Surrogate-model predictions

Compound, Theory, Remark, Result
Ba (110) bonded to TiSi2 (111) (C49 structure), surrogate r2SCAN+rVV10, "this method has passed no lab check, and failed one on pairs that react", work of interfacial separation per unit area 1.94 J/m²
Hf3Al3C5 (0001)/BiNbO4 (010) interface, surrogate r2SCAN+rVV10, this method failed a lab check: work of separation, interface separation energy 1.89 J/m²
PdSi (101)/ZnSe (111)A interface, surrogate r2SCAN+rVV10, this method failed a lab check: work of separation, interface separation energy 0.85 J/m²
PdCu3 (100)/Cs2TeBr6 (100) interface, surrogate r2SCAN+rVV10, this method failed a lab check: work of separation, interface separation energy 0.36 J/m²
Co (0001) bonded to CaMoO4 (001) (scheelite structure), surrogate r2SCAN+rVV10, this method failed a lab check: a work of adhesion's change between two substrates, work of interfacial separation per unit area 1.09 J/m²
Be(0001) on Ta2Si(101) (CuAl2 structure), surrogate r2SCAN+rVV10, "this method has passed no lab check, and failed one on pairs that react", work of interfacial separation per unit area 3.59 J/m²
SnWO4 (010)/TaVO5 (100) interface, surrogate r2SCAN+rVV10, -, interface separation energy 0.28 J/m²
Yb (111)/Ta2Si (101) interface, surrogate r2SCAN+rVV10, -, interface separation energy 2.31 J/m²
CaI2 (0001)/CuGaS2 (110) interface, surrogate r2SCAN+rVV10, -, interface separation energy 0.19 J/m²
P4/mmm MnIr(110) on Cmcm ZrSi2(001), surrogate r2SCAN+rVV10, -, interface separation energy 3.94 J/m²
Nd (0001)/HfRu (110) interface, surrogate r2SCAN+rVV10, -, interface separation energy 2.98 J/m²
P63/mmc Ti(0001) on Pm-3n V3Sb(111), surrogate r2SCAN+rVV10, -, interface separation energy 4.29 J/m²
Cmcm Zr3AlN(001) on I41/amd Sn(101), surrogate r2SCAN+rVV10, -, interface separation energy 2.46 J/m²
LiAlGe (110)/K3Bi (10-10) interface, surrogate r2SCAN+rVV10, -, interface separation energy 0.42 J/m²
Pbcn V2C(110) on Fm-3m Cs2PtCl6(100), surrogate r2SCAN+rVV10, this method failed a lab check: work of separation, interface separation energy 0.72 J/m²
TiRu (110)/LaMg2 (100) interface, surrogate r2SCAN+rVV10, -, interface separation energy 2.71 J/m²
VNi3 (101)/CaGe2O5 (010) interface, surrogate r2SCAN+rVV10, this method failed a lab check: work of separation, interface separation energy 2.32 J/m²
Pm-3n Nb3Ge(111) on Fd-3m Bi2Ru2O7(111), surrogate r2SCAN+rVV10, -, interface separation energy 3.89 J/m²
P63/mmc PtSn(10-11) on Cmcm BaPd(010), surrogate r2SCAN+rVV10, -, interface separation energy 1.77 J/m²
Ti (10-10)/Pt3Si (11-1) interface, surrogate r2SCAN+rVV10, -, interface separation energy 5.48 J/m²
Sn (100)/Bi (0001) interface, surrogate r2SCAN+rVV10, -, interface separation energy 0.53 J/m²
Fd-3m HfW2(110) on F-43m InP(110), surrogate r2SCAN+rVV10, this method failed a lab check: work of separation, interface separation energy 3.18 J/m²
Ba2Nb5O9 (001)/BiCuS2 (001) interface, surrogate r2SCAN+rVV10, this method failed a lab check: work of separation, interface separation energy 1.23 J/m²
Ti3Al (0001)/Au (110) interface, surrogate r2SCAN+rVV10, -, interface separation energy 3.62 J/m²